# Learned estimates of DFT results for real and hypothetical materials (not calculations)

When SrCd on amorphous Al2O3 is calculated with ML-r2SCAN (remark: a learned potential made the glass; this method failed a lab check), the metal gate effective work function is 3.29 eV.
We ran ML-HSE06 on Ca2V2S7 (010) (space group P-1) (from the bulk band edges) and found that its ionization potential (IP) is 6.65 eV.
When Sr3PtS2 (space group C2) is calculated with ML-r2SCAN and r2SCAN+rVV10, the εs is 13.5.
We ran ML-r2SCAN+rVV10 on Ir3Hf3B (space group P-62m) and found that its shear modulus of elasticity is 80 GPa.
When InxGa1−xAs (x = 0.25)/AlxGa1−xSb (x = 0.5) grown on AlAs0.25Sb0.75(001) is calculated with ML-HSE06 + spin-orbit coupling (remark: this method failed a lab check), the valence band discontinuity ΔEv (positive if higher in In0.25Ga0.75As) is -0.24 eV.
We ran an ML model of a dielectric-dependent hybrid + spin-orbit coupling on β-Al0.25In0.25Ga1.5O3/β-Al0.75In0.5Ga0.75O3 grown on β-Al0.25In0.25Ga1.5O3(010) (remark: this method failed a lab check) and found that its valence band discontinuity ΔEv (positive if higher in β-Al0.25In0.25Ga1.5O3) is -0.01 eV.
We ran ML-r2SCAN+rVV10 on LaMg3Te4 (space group Pm) and found that its bulk modulus K is 40.7 GPa.
We ran ML-r2SCAN on the (100) surface of Mg2Fe4Cu3 (space group Amm2) and found that its E_vac − EF is 3.92 eV.
We ran ML-r2SCAN+rVV10 on amorphous Al0.45Hf0.42Sc0.13Ox (remark: a learned potential made the glass) and found that its E_form is -3.54 eV per atom.
We ran ML-r2SCAN+rVV10 on Ac2CCl2 (space group P-3m1) and found that its effective mass of holes is 2.66 m_0.
We ran ML-r2SCAN on Li4Cu2SbAsS8 (space group P1) and found that its bulk modulus K is 41.7 GPa.
When amorphous In–Si–As (62 at.% In, 9 at.% Si and 29 at.% As) is calculated with ML-r2SCAN with HSE06's shift (remark: a learned potential made the glass; this method failed a lab check), the estimated Tauc gap is 0.51 eV.
When a Ni4B3/H-terminated diamond(111) stack is calculated with ML-r2SCAN with HSE06 band edges (remark: this method failed a lab check), the barrier height ΦBn is 4.69 eV.
We ran ML-r2SCAN on amorphous SiO2/HfO2 with a mixed-oxide dipole layer (50% Ga, 50% La, 3.6×10¹⁴ cations/cm²) (remark: a learned potential made the glass; this method failed a lab check; the HfO2 is largely crystalline) and found that its ΔVT is -0.357 V.
We ran ML-HSE06 on Te on Sb's site in SrSb2F12 (space group P-1) (remark: further charges may be stable) and found that its donor level (+1/0) above Ev is 4.49 eV.
We ran ML-r2SCAN with HSE06's shift on amorphous Te0.4Nb0.34Ge0.15La0.11Ox (remark: a learned potential made the glass; this method failed a lab check) and found that its estimated Tauc gap is 3.87 eV.